Surrogate-model predictions for real and hypothetical materials (not first-principles results):

HgCdBe2Te4 [I-4], (100) surface by ML-r²SCAN+rVV10 → estimated gap at face 1.64 eV